Estimated by a model fitted to DFT

Compound, Functional, Remark, Ideal work of separation [J m⁻²]
Bi2Ir2O7(111) on top of YVO4(100), estimated r²SCAN+rVV10, this method failed a lab check: work of separation, 1.46
FeNi3(100) on top of Co2B(211), estimated r²SCAN+rVV10, -, 4.6
NbO(100) on top of BaCl2(100), estimated r²SCAN+rVV10, this method failed a lab check: work of separation, 0.63
ZrGe(001) on top of Ca4As2O(101), estimated r²SCAN+rVV10, this method failed a lab check: work of separation, 1.31
LaSn3(110) on top of BeF2(10-11), estimated r²SCAN+rVV10, this method failed a lab check: work of separation, 1.02
CaTi2O4(001) on top of NbGa3(101), estimated r²SCAN+rVV10, -, 1.53
Zr3Ge(100) on top of monoclinic Al2O3(100), estimated r²SCAN+rVV10, this method failed a lab check: work of separation, 1.01
Ru2Si(010) on top of VTc(110), estimated r²SCAN+rVV10, -, 5.85
NbPd3(101) on top of RbSmO2(0001), estimated r²SCAN+rVV10, this method failed a lab check: work of separation, 0.68
Im-3m V(111) on C2/m TaTe2(20-1), estimated r²SCAN+rVV10, -, 1.89
Tl2O(0001) on top of RbI(100), estimated r²SCAN+rVV10, -, 0.26
Cmcm LaRh(111) on Im-3m Na(100), estimated r²SCAN+rVV10, -, 0.76
Pm-3m MgPd(110) on Fm-3m LaH2(110), estimated r²SCAN+rVV10, -, 1.37
CuGaO2(01-12) on top of AgIn5Se8(001), estimated r²SCAN+rVV10, -, 0.42
Ag(111) on top of Mo3Te4(10-11), estimated r²SCAN+rVV10, -, 1.18
Pbca ZnSb(001) on P-3m1 MgI2(01-11), estimated r²SCAN+rVV10, -, 0.2
VTc(110) on top of Rh(100), estimated r²SCAN+rVV10, -, 5.69
Bi4Se3(0001) on top of Cu2HgGeS4(110), estimated r²SCAN+rVV10, this method failed a lab check: work of separation, 0.41
Pm-3m YbHg(111) on Pmmn RuB2(100), estimated r²SCAN+rVV10, -, 2.44
I4/mcm Zr2Si(101) on I4/mmm In(110), estimated r²SCAN+rVV10, -, 2.37
TiIr3(111) on top of SrHg(111), estimated r²SCAN+rVV10, -, 2.55
Nb2Se3(10-1) on top of Sr3GeO(100), estimated r²SCAN+rVV10, this method failed a lab check: work of separation, 1.1
ScB12(110) on top of LuMg(110), estimated r²SCAN+rVV10, -, 4.47
Fe(111) on top of TmTl(111), estimated r²SCAN+rVV10, -, 3.02
TiGe2(111) on top of Pt2Ge(10-10), estimated r²SCAN+rVV10, -, 2.68
P-3m1 Co2AlSi2(0001) on Fd-3m HfW2(111), estimated r²SCAN+rVV10, -, 4.56
Pd(001) in contact with LiTaO3(10−10), estimated r²SCAN+rVV10, this method failed a lab check: a work of adhesion's change between two substrates, 1.15
CoSi2(110) on top of TaIr3(100), estimated r²SCAN+rVV10, -, 5.02
hexagonal Co(10-10) on top of Yb(111), estimated r²SCAN+rVV10, -, 2.86
NaRhO2(0001) on top of NbBO4(100), estimated r²SCAN+rVV10, -, 1.33
perovskite CaSnO3(010) on top of MgGeP2(001), estimated r²SCAN+rVV10, -, 2.27
Au(110) on top of NiCl2(0001), estimated r²SCAN+rVV10, this method failed a lab check: work of separation, 0.42